# Estimates from a network trained on simulations for real and hypothetical materials (not simulated directly)

ML-DFT-r2SCAN run on NaNiVO4 in P4122 finished: εs = 10.5
ML-r²SCAN+rVV10 run on BaAsPH4O4 in Ccce finished: electron effective mass m* = 1.08 mₑ
ML-DFT-r2SCAN run on Fe2Cr3 in R-3m, (01-15) surface finished: E_vac − EF = 4.42 eV
ML-r²SCAN with HSE06 band edges run on Au3Cu on AlN(0001) (remark: this method failed a lab check) finished: n-type barrier height = 2.40 eV